amorphous tin-silicon-selenium-sulfur (24 at.% Sn, 7 at.% Si, 61 at.% Se and 8 at.% S) by ML-HSE06 hybrid DFT (remark: a learned potential made the glass) => predicted electronic band gap ignoring tail states 1.81 eV
Ge1 Mg1 N2 [No. 122] by ML-r²SCAN+rVV10 => ε(0) 8.6